Output of a DFT surrogate for real and hypothetical materials (not first-principles results):

AsSbTe glass (atomic ratio As:Sb:Te = 21:18:61); ML-r2SCAN+rVV10 (remark: a learned potential made the glass); average coordination number: 2.6
Tl2Pb2O5 [Pnma, no. 62]; ML-r²SCAN; Debye temperature: 170 K
(NH4)2HAsO4 [P2_1/c, no. 14]; ML-r2SCAN+rVV10 shifted to the HSE06 gap; α at 589 nm (direct transitions only): 0.0 per μm
Ti–Nb–Ta–O glass (21.2 at.% Ti, 7.6 at.% Nb, 2.8 at.% Ta and 68.4 at.% O); ML-r2SCAN+rVV10 (remark: a learned potential made the glass); mean coordination of the cations: 5.66
La3Zn2Al [P4/mmm, no. 123]; ML-r²SCAN; solar absorptivity of the opaque material: 38.5 %
Sc2Ru3Cu [R-3m, no. 166]; ML-r²SCAN; d ln M/d ln V: 5.10
Ag2K2Se [R-3m, no. 166]; ML-r²SCAN; cohesion energy: 2.48 eV per atom
HfIr5In6 [Cmmm, no. 65]; ML-r²SCAN; maximum plasma frequency: 4.83 eV